| Formula | Symmetry | Theory | Density [g/cm3] |
|---|---|---|---|
| InSbO3 | R-3 | ML-HSE06+D3 | 5.91 |
| cubic Pt4Ru3Zn3La | Im-3m | ML-DFT-r2SCAN | 13.4 |
| rhombohedral Be5Ho7Te4S9 | R3m | ML-DFT-r2SCAN | 6.03 |
| cubic GaRuCoSi | F-43m | ML-DFT-r2SCAN | 8.97 |
| Rb2ZrO3 | C2/m | ML-DFT-r2SCAN | 4.83 |
| triclinic Np2CsFrF12 | P-1 | ML-DFT-HSE06 | 5.27 |
| Pt4GaAs7 | R3 | ML-DFT-r2SCAN | 10.4 |
| triclinic Ir2Ni5Mo2 | P-1 | ML-DFT-r2SCAN | 13.0 |
| rhombohedral Ho10Ge7Sb7 | R-3 | ML-DFT-PBEsol | 8.43 |
| hexagonal Al6Y3Sr2 | P-62m | ML-DFT-r2SCAN | 3.46 |
| monoclinic RuNiTa | Cm | ML-DFT-r2SCAN | 13.6 |
| tetragonal TaTiGe2 | I4/mmm | ML-DFT-r2SCAN | 9.4 |
| cubic ScCu3O6 | Ia-3 | ML-r2SCAN+U | 5.34 |
| orthorhombic PdW3 | Cmcm | ML-DFT-r2SCAN | 17.6 |
| orthorhombic CoTa3B7 | Cmcm | ML-DFT-r2SCAN | 11.4 |
| Na3Ba2SrBiSb2 | Amm2 | ML-r2SCAN+rVV10 | 4.86 |